Formula & Symmetry & Functional & Total density of states (TDOS) at E$_{F}$ [per eV per atom] \\
\hline
Sr2LaSbO & P4/mmm & ML-r2SCAN+rVV10 & 0.6 \\